Predictions of a model fitted to DFT for known or invented materials.

Cs2MgCl4 (I4/mmm) was studied in ML-r2SCAN+rVV10, where its distance to the next conduction band equals 0.61 eV.